Machine-learning estimates for possibly hypothetical materials:

Within ML-r2SCAN, quasi-harmonic to first order, Sr₄Sb₃ (I4̄3d, No. 220) is found to have a direction-averaged linear expansion coefficient αL(300 K) computed with the r2SCAN functional of 16.9 ×10⁻⁶ K⁻¹. Within ML-HSE06 with spin–orbit coupling, In0.4375Al0.1875Ga0.375As0.5Sb0.5/AlSb on InAs(001) (remark: this method failed a lab check) is found to have a CBO (AlSb relative to In₀.₄₃₇₅Al₀.₁₈₇₅Ga₀.₃₇₅As₀.₅Sb₀.₅) of 0.76 eV. Ag₄I₂BrCl (I4̄2m, No. 121) was studied in ML-r2SCAN+rVV10, where its formation energy from the elements equals -0.35 eV/atom. Within ML-r²SCAN, amorphous Al67Ti33 (remark: a learned potential made the glass) is found to have an energy of formation from the elements of -0.18 eV/atom. Within ML-r²SCAN, amorphous Ti48Hf47Nb5 oxide (remark: a learned potential made the glass) is found to have a total dielectric constant (electronic + ionic) of 23.7. Within ML-HSE, Sc₈TcSi₇O₂₈ (Cm, No. 8) is found to have an estimated E_gap of 3.31 eV. Within ML-DD-r2SCANH with spin-orbit coupling, Li₄Mg₂SiS₂ (P3̄m1, No. 164) is found to have an estimated E_gap of 1.38 eV. Within ML-r2SCAN on a learned potential's paths, Ag migration by the vacancy mechanism in Ag2ZnGeS4 (Pc) (charge: 1, path: the easiest) is found to have a diffusion energy barrier of 0.58 eV. Within ML-r2SCAN with HSE06's shift, glassy Zr₁₈Ge₁₅.₃O₆₆.₇ (remark: a learned potential made the glass; this method failed a lab check) is found to have an estimated Tauc band gap of 5.15 eV. glassy Hf–Al–O–N (21.4 at.% Hf, 16.1 at.% Al, 53.8 at.% O and 8.8 at.% N) was studied in ML-r2SCAN with HSE06's shift (remark: a learned potential made the glass; this method failed a lab check), where its estimated Tauc band gap equals 4.45 eV. Within ML-r2SCAN+rVV10, cubic Fe₄N(110)/orthorhombic Ca₂Ge(011) (remark: this method failed a lab check) is found to have a separation work of 2.45 J/m^2. Gd₂Ga₂Hf₅O₁₆ (C2/m, No. 12) was studied in ML-r²SCAN, where its bulk modulus B0 equals 179 GPa.